Calculated results with some random noise added

When an empty O lattice site immediately neighbouring substitutional Al on the Hf site in monoclinic HfO2 [P21/c] is calculated with approximate HSE06, the location of ε(+2/+1) above the valence band edge is 0.55 eV.
When a complex of a Be atom occupying a Ga site and Si in place of one Ga atom in wurtzite GaN [P63mc] is calculated with approximate HSE06, the binding energy with pair and constituents neutral is 2.98 eV.
We ran approximate HSE06 on the V_O defect and La on the Zr sublattice on neighbouring sites in monoclinic ZrO2 and found that its binding energy associated with La_Zr(-1) + v_O(+1) → La_Zr–v_O(0) is 0.48 eV.
We ran approximate HSE06 on fluorine at an oxygen site next to gallium in place of one aluminum atom in alpha-Al2O3 [R-3c] and found that its transition level above valence band (+1/-1) is 6.9 eV.